Estimated by a model fitted to DFT

1. orthorhombic Pd$_3$S(111) grown on fcc Rh(111): ML-estimated r2SCAN+rVV10 work of separation 3.29 J/m²
2. tetragonal Ta$_2$Ni(110) grown on trigonal CaCd$_2$As$_2$(10-11): ML-estimated r2SCAN+rVV10 (remark: this method failed a lab check: work of separation) work of separation 2.53 J/m²
3. fcc Ag(110) grown on tetragonal BaWO$_4$(001): ML-estimated r2SCAN+rVV10 (remark: this method failed a lab check: work of separation) work of separation 0.6 J/m²
4. hexagonal Zr$_5$Si$_3$(0001) grown on fluorite CaF$_2$(111): ML-estimated r2SCAN+rVV10 (remark: this method failed a lab check: work of separation) work of separation 0.88 J/m²
5. orthorhombic Y$_4$C$_5$(010) grown on rhombohedral YOF(0001): ML-estimated r2SCAN+rVV10 (remark: this method failed a lab check: work of separation) work of separation 1.16 J/m²
6. orthorhombic CaZrO$_3$(010) grown on orthorhombic KAuO$_2$(010): ML-estimated r2SCAN+rVV10 work of separation 0.52 J/m²
7. δ-Ni$_2$Si(001) grown on tetragonal Ir$_3$Si(001): ML-estimated r2SCAN+rVV10 work of separation 4.75 J/m²
8. tetragonal Ti$_5$Si$_4$(101) grown on Ruddlesden-Popper Ba$_2$ZrS$_4$(001): ML-estimated r2SCAN+rVV10 (remark: this method failed a lab check: work of separation) work of separation 1.22 J/m²